{"compound": "crystalline MoVN2/a-HfSiO4 interface, interfacial oxygen 4.5 nm⁻²", "method": "ML-r2SCAN", "remark": "a learned potential made the glass", "unrelaxed W_sep [J m⁻²]": 2.13}